Similarly, the ML-estimated C11 of CeS3Se3YbZn3 is 97 GPa.